Surrogate-model predictions

Within ML-predicted r2SCAN+rVV10, PtSe2(0001)/Tm(0001) is found to have a work of separation (WoS) of 2.94 J m⁻².
Within ML-predicted r2SCAN+rVV10, P63/mmc Tc(10-11) on P42/mnm SnO2(100) (remark: this method failed a lab check: work of separation) is found to have a work of separation (WoS) of 3.06 J m⁻².
Within ML-predicted r2SCAN+rVV10, Ta5Si3(211)/YOF(0001) (remark: this method failed a lab check: work of separation) is found to have a work of separation (WoS) of 0.83 J m⁻².
AlAs(110)/CrN(100) was studied in ML-predicted r2SCAN+rVV10, where its work of separation (WoS) equals 1.03 J m⁻².